Neural-network predictions for possibly hypothetical materials

Compound, Space group, Functional, Effective mass of electrons [m₀]
N18H14ClF3O2, P21, ML-r2SCAN+rVV10, 11.5